Predictions of a model fitted to DFT (not calculations).

ML-DFT (r2SCAN) gives melt-quenched amorphous hafnium aluminum oxynitride (Hf<sub>0.91</sub>Al<sub>0.09</sub>O<sub>1.571</sub>N<sub>0.256</sub>) (remark: a learned potential made the glass) a static dielectric constant of 20.

ML-DFT (r2SCAN) predicts that melt-quenched amorphous SiH (atomic ratio Si:H = 58:42, ρ = 1.896 g/cm³) (remark: a learned potential made the glass) has a static dielectric constant of 10.

ML-DFT (r2SCAN) predicts that amorphous Si80Mg20 oxynitride with 19% N (remark: a learned potential made the glass) has a static dielectric constant of 5.9.

ML-DFT (r2SCAN) gives amorphous Ti84La12Hf4 oxide (remark: a learned potential made the glass) a static dielectric constant of 31.

ML-DFT (r2SCAN) predicts that melt-quenched amorphous La<sub>0.61</sub>Ti<sub>0.25</sub>Y<sub>0.14</sub>O<sub>1.63</sub> (remark: a learned potential made the glass) has a static dielectric constant of 24.

ML-DFT (r2SCAN) gives glassy (SiO2)0.83(Al2O3)0.129(B2O3)0.041 (remark: a learned potential made the glass) a static dielectric constant of 4.3.

ML-DFT (r2SCAN) predicts that melt-quenched amorphous As<sub>0.59</sub>Se<sub>0.3</sub>Sb<sub>0.11</sub> (remark: a learned potential made the glass) has a static dielectric constant of 17.

ML-DFT (r2SCAN) gives melt-quenched amorphous Ti<sub>0.55</sub>Y<sub>0.45</sub>O<sub>1.78</sub> (remark: a learned potential made the glass) a static dielectric constant of 24.

ML-DFT (r2SCAN) predicts that melt-quenched amorphous Al<sub>0.66</sub>La<sub>0.2</sub>Hf<sub>0.07</sub>Y<sub>0.07</sub>O<sub>1.53</sub> (remark: a learned potential made the glass) has a static dielectric constant of 13.

ML-DFT (r2SCAN) predicts that melt-quenched amorphous Al<sub>0.82</sub>Sr<sub>0.1</sub>Sn<sub>0.08</sub>O<sub>x</sub> (remark: a learned potential made the glass) has a static dielectric constant of 10.

ML-DFT (r2SCAN) predicts that melt-quenched amorphous Zr<sub>0.57</sub>Sc<sub>0.17</sub>Hf<sub>0.16</sub>Al<sub>0.1</sub>O<sub>1.86</sub> (remark: a learned potential made the glass) has a static dielectric constant of 21.

ML-DFT (r2SCAN) predicts that melt-quenched amorphous Ge<sub>0.64</sub>Zr<sub>0.36</sub>O<sub>x</sub> (remark: a learned potential made the glass) has a static dielectric constant of 11.